# Approximate values from a learned model (not calculations)

ML-r2SCAN predicts that a TiH2 contact on Si(001), with segregated Se has an interface energy E_int of 0.96 J m⁻². an ML model of a dielectric-dependent hybrid+SOC gives β-Al0.75Ga1.25O3/β-Al0.75In0.25GaO3 on β-AlIn0.5Ga0.5O3(001) (remark: this method failed a lab check) a CBO (β-Al0.75In0.25GaO3 − β-Al0.75Ga1.25O3) of -0.16 eV. ML-r²SCAN with HSE06's shift predicts that a-WO3-B2O3-Al2O3 (molar ratio 63.9:25.2:10.9) (remark: a learned potential made the glass; this method failed a lab check) has a predicted Tauc optical gap of 4.34 eV. ML-r2SCAN gives Sr8Ca3MgO12(201) surface (space group No. 12) (from the bulk band edges) a valence band maximum below the vacuum level of 3.90 eV. ML-r2SCAN predicts that SrTiH3 (space group No. 221) has a bulk modulus B of 74 GPa. ML-r2SCAN predicts that ScF3 (space group No. 148) has an ε_elec from r2SCAN of 2.17. ML-r²SCAN+rVV10 predicts that Co(0001) bonded to Li3PO4(010) (remark: this method failed a lab check) has a work of separation of 0.67 J m⁻². ML-r²SCAN+rVV10 gives Fd-3m Si(111) on C2/m Hf2Te(001) (remark: this method failed a lab check) a work of separation of 1.71 J m⁻². ML-r²SCAN and HSE06 predicts that Mg(SH)I (space group P63mc) has an ε∞ of 3.71. ML-r²SCAN+rVV10 gives bilayer SnPS3H (remark: this method failed a lab check) a work of separation of 0.277 J m⁻². ML-r²SCAN+rVV10 with HSE06 band edges predicts that Ar(111) (Fm-3m)/HfS2(0001) (P-3m1) has a VBO (Ar − HfS2) of -4.27 eV. ML-HSE06+SOC gives the junction between Zn0.5625Cd0.4375Se and In0.3125Al0.6875As, (001) orientation, at the in-plane lattice constant of InP (remark: this method failed a lab check) a VBO (Zn0.5625Cd0.4375Se − In0.3125Al0.6875As) of -0.60 eV.